Estimates, from a fitted model

ML-estimated enthalpy of formation ΔH_f [eV/atom]:
Ga3Th: -0.54
Pt3Th: -1.05
Th5In3: -0.38
Li2O7U2: -3.07
O6UV2 [C2/m]: -2.99
Gd0.34Th0.66Ru2 [Fd-3m]: -0.26
CaO3Pu: -3.47
PtU2: -0.47
O6UW: -2.66
Th0.98V0.02O2: -4.18
UAl2Si3S12: -1.07
Pu2Y17: -0.08
HN2Np: -0.97
RaBr2: -2.58
Ac3Cl9CsI4Sb: -2.02
PuCo2Au: -0.29